formula & symmetry & case & method & result \\
\hline
YPdGa2(130) surface & Cmcm & - & ML-RPBE & RPBE ΔE_ads(*N) -0.71 eV \\
Ta6Co3Cu3Si(001) surface & Cm & - & ML-RPBE & RPBE ΔE_ads(*Cl) -1.95 eV \\
HfFe12Sn3 & P4/mmm & (102) surface & ML-BEEF-vdW, on RPBE's structures & OH adsorption energy (BEEF-vdW) -1.23 eV \\
Pd3S4(100) surface & Imm2 & - & ML-RPBE & RPBE ΔE_ads(*O) 1.56 eV \\
Y4C5(110) surface & P4/mmm & - & ML-r2SCAN & r2SCAN Ead(NH2) -1.71 eV \\
La4Rh(10-3) surface & Pm & - & ML-r2SCAN & r²SCAN adsorption energy of F -3.28 eV \\
RuRh3Pt4(10-1) surface & C2/m & - & ML-r2SCAN & r²SCAN adsorption energy of H -0.67 eV \\
CoTiO4(100) surface & Cmmm & - & ML-RPBE & RPBE ΔE_ads(*Cl) 0.84 eV \\
RuW7 & Im-3m & (110) surface & ML-RPBE & RPBE ΔE_ads(*H) -0.66 eV \\
MgNi2Al3(001) surface & P4/mmm & - & ML-RPBE & adsorption energy of CH3 calculated with the RPBE functional 0.61 eV \\
CsAgZrTe3(111) surface & Cmcm & - & ML-r2SCAN & r²SCAN adsorption energy of O 0.41 eV \\
MgCuAgAu(100) surface & F-43m & - & ML-RPBE & RPBE ΔE_ads(*H) 0.06 eV \\